Machine-learning estimates, not calculations

crystal, system, functional, energy gain upon Sb_C(+2) + v_Si(0) → Sb_C–v_Si(+2) [eV]
4H-SiC, Sb on C's site next to a vacancy of Si, ML-estimated HSE06, 4.24